# Properties predicted by machine learning for possibly hypothetical materials

Crystal & Space group & Theory & Work function [eV] \\
\hline
Bi$_{4}$AlTh$_{5}$La$_{3}$Se$_{3}$ (11$\bar{2}$0) surface & P3m1, trigonal & ML-r²SCAN+rVV10 & 3.33 \\